# Properties predicted by machine learning for materials that may not exist (not simulated directly)

ML-r2SCAN+rVV10 predicts that amorphous Hf57Zr32Mg11 oxide (remark: a learned potential made the glass) has a formation energy E_f of -3.65 eV per atom.
ML-r2SCAN with HSE06 band edges gives K vacancy in K2UF8 (I4/mmm) (remark: further charges may be stable) a transition level ε(+1/0) measured from the VBM of 0.85 eV.